Properties predicted by machine learning for known or invented materials

1. HfRhSb (F$\bar{4}$3m, no. 216), V$_\text{Rh}$[0] defect, Rh-rich regime: ML-DFT (r2SCAN) formation energy E$_{f}$ 3.4 eV
2. ScBi$_{2}$O$_{4}$I (P4/mmm, no. 123), V$_\text{I}$[0] defect, I-rich regime: ML-DFT (r2SCAN) formation energy E$_{f}$ 2.5 eV